Q: What does ML-r²SCAN+rVV10 give for amorphous Mg51N26H23 at 2.491 g/cm³ (remark: a learned potential made the glass)?
A: The formation energy per atom is -0.58 eV/atom.

Q: What does ML-r²SCAN+rVV10 give for Al0.77Y0.14Si0.05P0.04O1.565 glass (remark: a learned potential made the glass)?
A: The formation energy per atom is -3.27 eV/atom.